crystal  space group  theory  elastic modulus c44 [GPa]
MgAsS4  C2/m  ML-r2SCAN+rVV10  25.6
Y2WTiSi2C  Cm  ML-r²SCAN  98.3